Machine-learning estimates for materials that may not exist.

* V2Nb3Ta5O25 (Pnna): ML-DFT-r2SCAN estimated bandgap energy 2.53 eV
* RhSbS (P21/c), (11-1)-oriented surface: ML-DFT-r2SCAN DFT-r2SCAN CO adsorption energy -1.93 eV
* PbPdPuSr2O6 (P-1), (001)-oriented surface, from the bulk band edges: ML-DFT-HSE06 IP 4.37 eV
* PdNi4Mn (F-43m): ML-DFT-r2SCAN plasma frequency 4.97 eV
* monolayer PtSe2 in contact with TaSe2: ML-r2SCAN+rVV10 unrelaxed separation energy per unit area 0.30 J/m^2
* half-Heusler SnCuMg, (100)-oriented surface: ML-DFT-r2SCAN surface energy per unit area 1.12 J/m^2
* CoFe3 (P4/nmm), neutral iron-site vacancy (V_Fe), Fe-rich limit: ML-DFT-r2SCAN formation enthalpy 2.06 eV
* Fe3Si on 4H-SiC(000-1): ML-DFT-r2SCAN interfacial energy σ 2.85 J/m^2
* KBOC (R3m): ML-DFT-r2SCAN clamped-ion dielectric permittivity ε(∞) 2.44
* RbBrCl (I4/mmm): ML-r2SCAN+rVV10 estimated bandgap energy 2.53 eV
* Au5O(BO3) (C2/c): ML-HSE06 with spin-orbit coupling where it matters, over all directions effective mass of electrons 0.67 m₀
* melt-quenched amorphous Si0.69La0.23B0.08O1.061N0.523: ML-DFT-r2SCAN (remark: a learned potential made the glass) zero-frequency dielectric constant 10.2
* Pb12H16Cl3Ag3N4 (Cm): ML-DFT-HSE06 estimated bandgap energy 1.33 eV
* AlGaP (68.75% Al)/GaAsP (25% P) heterostructure grown on GaP(001): ML-HSE06 + spin-orbit coupling (remark: this method failed a lab check) conduction-band offset (GaAs0.75P0.25 minus Al0.6875Ga0.3125P) 0.41 eV
* WV2Be2TaC (Cmmm): ML-DFT-r2SCAN formation energy from the elements -0.31 eV/atom
* MgTh(InO3)2 (Pmc21): ML-DFT-HSE06 (remark: without LO-TO splitting) highest phonon wavenumber at q = 0 (without LO–TO splitting) 669 cm⁻¹